Machine-learning estimates, not calculations

compound, symmetry, case, functional, "E_bind (Fermi energy at mid-gap, > 0 is attractive) [eV]"
zinc-blende SiGe, F-43m, "As on Si's site next to C on Ge's site, an ordered alloy", ML-predicted HSE, -0.25